Learned estimates of DFT results for materials that may not exist (not first-principles results).

Formula; Functional; Remark; n-type Schottky barrier [eV]
film of LaGa2 on Si(100), with Ca segregation; ML-r²SCAN with HSE06 band edges; this method failed a lab check; 0.21
film of Mg on β-Ga2O3(-201); ML-r²SCAN with HSE06 band edges; this method failed a lab check; -0.37
film of TiP on AlGaAs2(001); ML-r²SCAN with HSE06 band edges; this method failed a lab check; 0.92
film of Rh3Se8 on diamond(111); ML-r²SCAN with HSE06 band edges; this method failed a lab check; 3.85